{"compound": "TaAl3/Si(110), with H segregation", "method": "ML-r²SCAN with HSE06 band edges", "remark": "this method failed a lab check", "ΦBn [eV]": 0.44}
{"compound": "monoclinic Li23Fe6Ag3Br40", "space_group": "C2/m, no. 12", "method": "ML-r²SCAN+U", "estimated band gap [eV]": 1.47}
{"compound": "crystalline PdRu electrode on HfO2", "method": "ML-r2SCAN", "remark": "a learned potential made the glass; this method failed a lab check", "effective work function [eV]": 4.81}
{"compound": "amorphous As32Sb17Se51", "method": "ML-r²SCAN+D3", "remark": "a learned potential made the glass", "estimated band gap excluding tail states [eV]": 1.54}
{"compound": "(10-14) rhombohedral ZnNi3 surface", "space_group": "R-3m, no. 166", "method": "ML-r2SCAN", "surface energy γ [J m-2]": 1.99}
{"compound": "junction between In0.25Al0.25Ga0.5As and InxAl1−xP (x = 0.5), (110) orientation, at the in-plane lattice constant of Cd0.0625Mg0.9375Se", "method": "ML-HSE06 + SOC", "remark": "this method failed a lab check", "band offset CBM(In0.5Al0.5P) − CBM(In0.25Al0.25Ga0.5As) [eV]": 0.36}
{"compound": "orthorhombic Na2PaTlZnAt4Cl5", "space_group": "Pmn2_1, no. 31", "method": "ML-HSE06", "ion-clamped dielectric constant": 3.69}
{"compound": "rhombohedral BAgO2", "space_group": "R-3m, no. 166", "method": "ML-r²SCAN, quasi-harmonic to first order", "mean linear thermal expansion coefficient at room temperature from r2SCAN [10⁻⁶/K]": 7.8}
{"compound": "Mg3TiSi2N6", "space_group": "Cc", "method": "ML-r2SCAN", "estimated band gap [eV]": 3.00}
{"compound": "Ca(SeH)2·2H2O", "space_group": "C2/m", "method": "ML-r²SCAN+rVV10", "valence-band hole effective mass [m₀]": 1.56}
{"compound": "MnAs2S4 bilayer", "method": "ML-r²SCAN+rVV10", "remark": "this method failed a lab check", "work of separation [J m-2]": 0.299}
{"compound": "amorphous PLaTiOx (P:La:Ti = 75:21:4)", "method": "ML-r²SCAN+rVV10", "remark": "a learned potential made the glass", "Young modulus [GPa]": 53}
{"compound": "Ge/Al0.4375Ga0.5625As on InP(001)", "method": "ML-HSE06 + SOC", "remark": "this method failed a lab check", "band offset VBM(Ge) − VBM(Al0.4375Ga0.5625As) [eV]": 0.76}
{"compound": "(0001) rhombohedral Zr5Sn3Au2C10 surface", "space_group": "R-3m, no. 166", "method": "an ML model of the study of adsorption in HSE06+D4 (starting from r²SCAN+rVV10's structures)", "energy of adsorption of CO from the D4-corrected HSE06 hybrid functional [eV]": -0.43}
{"compound": "amorphous Ga–N–Te–S (12 at.% Ga, 32 at.% N, 44 at.% Te and 12 at.% S)", "method": "ML-HSE06", "remark": "a learned potential made the glass", "estimated band gap excluding tail states [eV]": 1.55}
{"compound": "amorphous Ti86Hf14 oxide", "method": "ML-r²SCAN+rVV10", "remark": "a learned potential made the glass", "density [g/cm3]": 4.80}
{"compound": "junction between β-Al0.25In0.5Ga1.25O3 and β-AlxIn1−xGaO3 (x = 0.75), (010) orientation, at the in-plane lattice constant of β-Al0.25Ga1.75O3", "method": "an ML model of a dielectric-dependent hybrid + SOC", "remark": "this method failed a lab check", "band offset VBM(β-Al0.25In0.5Ga1.25O3) − VBM(β-Al0.75In0.25GaO3) [eV]": 0.14}
{"compound": "Mo2B/AlP(001)", "method": "ML-r2SCAN", "interfacial energy γ [J m-2]": 1.60}
{"compound": "triclinic Na10SnAs4Au2", "space_group": "P-1, no. 2", "method": "ML-r²SCAN+rVV10", "modulus of rigidity [GPa]": 15.8}
{"compound": "monoclinic TiSiGeO6", "space_group": "C2/m, no. 12", "method": "ML-r2SCAN", "ΔHf [eV atom⁻¹]": -2.66}
{"compound": "junction between ZnS1−xTex (x = 0.125) and In0.125Al0.625Ga0.25As0.5Sb0.5, (001) orientation, at the in-plane lattice constant of GaAs", "method": "ML-HSE06 + SOC", "remark": "this method failed a lab check", "band offset CBM(In0.125Al0.625Ga0.25As0.5Sb0.5) − CBM(ZnS0.875Te0.125) [eV]": 0.13}
{"compound": "amorphous Ge–As–Se (28 at.% Ge, 16 at.% As and 56 at.% Se)", "method": "ML-r2SCAN", "remark": "a learned potential made the glass", "static dielectric constant": 10.8}
{"compound": "triclinic Sr3Si2Bi2AsSe", "space_group": "P1, no. 1", "method": "ML-r²SCAN+rVV10", "plasma energy ħω_p [eV]": 2.78}
{"compound": "orthorhombic Sr2AlLuO5", "space_group": "Cmc2_1, no. 36", "method": "ML-r2SCAN", "remark": "without LO-TO splitting", "maximum zone-center phonon frequency (no LO-TO splitting) [cm⁻¹]": 791}
{"compound": "Mo3P/β-Ga2O3(100)", "method": "ML-r²SCAN with HSE06 band edges", "remark": "this method failed a lab check", "ΦBn [eV]": 0.46}
{"compound": "hexagonal Hf3Pd2Zn9", "space_group": "P-6, no. 174", "method": "ML-r²SCAN, quasi-harmonic to first order", "mean linear thermal expansion coefficient at room temperature from r2SCAN [10⁻⁶/K]": 13.7}
{"compound": "SrCuS2", "space_group": "P21/c", "method": "ML-r2SCAN", "estimated band gap [eV]": 0.48}
{"compound": "RuSb/SiGe(001)", "method": "ML-r2SCAN", "interfacial energy γ [J m-2]": 0.24}
{"compound": "junction between SrSnO3 and KxNa1−xTaO3 (x = 0.5), (001) orientation, at the in-plane lattice constant of SrTiO3", "method": "an ML model of a dielectric-dependent hybrid + SOC", "remark": "this method failed a lab check", "band offset CBM(K0.5Na0.5TaO3) − CBM(SrSnO3) [eV]": -0.31}
{"compound": "(111) monoclinic CdBiAs surface", "space_group": "C2, no. 5", "method": "ML-r²SCAN+rVV10", "surface energy γ [J m-2]": 0.51}
{"compound": "orthorhombic Mg2PtO4", "space_group": "Pnma, no. 62", "system": "substitutional carbon on the oxygen site, in the growth limit that most favours this defect", "method": "ML-r²SCAN with HSE06 band edges", "remark": "further charges may be stable", "formation energy with the Fermi level at midgap [eV]": 8.02}
{"compound": "Sn(IO3)4", "space_group": "P-1", "system": "interstitial Ir", "method": "ML-r²SCAN+rVV10 with HSE06 band edges", "remark": "further charges may be stable", "ε(+/0) − Ev [eV]": 2.68}